Estimates from a network trained on simulations.

When LaSc2Ru9 in R-3m is calculated with ML-r2SCAN, from the Fermi surface, the average plasma frequency is 3.35 eV.
We ran ML-r²SCAN on BaSr₃Mn₃FeSn₂Ge₂ in Pmmm and found that its ω_p is 1.37 eV.
We ran ML-r²SCAN on Y₄B₃Ge₄ in P-1 and found that its ω_p is 2.66 eV.
When BaCoIrBi₂ in I-4m2 is calculated with ML-r²SCAN, the ω_p is 2.49 eV.
We ran ML-r²SCAN on ZrTaCu₂Ge₄ in P4mm and found that its ω_p is 3.06 eV.
When Sr₂Cu₃AgIn₄ in P-4m2 is calculated with ML-r²SCAN, the ω_p is 5.44 eV.
When Sc₄InSiC₂ in P-6m2 is calculated with ML-r2SCAN, from the Fermi surface, the average plasma frequency is 4.27 eV.
When Cu₃Ge₂Pt₂₁ in I4/mmm is calculated with ML-r²SCAN, the ω_p is 4.12 eV.